Machine-learning estimates, not calculations

- monoclinic HfO₂, interstitial Mn neighboring a Ca-on-Hf substitution (Mnᵢ–Ca(Hf)): surrogate HSE (remark: shallow levels aren't counted) trap level Et − Ev (2+/+) 1.99 eV
- α-quartz SiO₂ in P3₂21, trigonal, interstitial Li neighboring a Na-on-Si substitution (Liᵢ–Na(Si)): ML-HSE (remark: shallow levels aren't counted) trap level Et − Ev (+/0) 1.04 eV
- 4H-SiC, Sc-on-Si substitution neighboring a Ga-on-C substitution (ScSi–GaC): ML-predicted HSE (remark: shallow levels aren't counted) trap level Et − Ev (3+/2+) 0.1 eV
- diamond cubic Si in Fd-3m, interstitial Mn next to interstitial Mn: ML-HSE (remark: shallow levels aren't counted) trap level Et − Ev (2+/+) 0.69 eV
- hafnon (HfSiO₄), Si antisite on the Hf site neighboring a Mg-on-Hf substitution (SiHf–MgHf): surrogate HSE (remark: shallow levels aren't counted) trap level Et − Ev (0/-) 1.22 eV
- beta-Ga2O3 in C2/m, Na on Ga's site next to S on O's site: surrogate HSE (remark: shallow levels aren't counted) trap level Et − Ev (4+/2+) 1.89 eV
- α-GaN, interstitial Li neighboring a Ga vacancy (Liᵢ–V(Ga)): estimated HSE (remark: shallow levels aren't counted) trap level Et − Ev (0/-) 1.05 eV
- w-AlN, Hf-on-Al substitution neighboring a C-on-Al substitution (HfAl–CAl): ML-predicted HSE (remark: shallow levels aren't counted) trap level Et − Ev (+/0) 3.3 eV
- alpha-Al₂O₃ in R3̄c, rhombohedral, Na-on-Al substitution neighboring a Be-on-Al substitution (NaAl–BeAl): ML-HSE (remark: shallow levels aren't counted) trap level Et − Ev (2+/+) 0.3 eV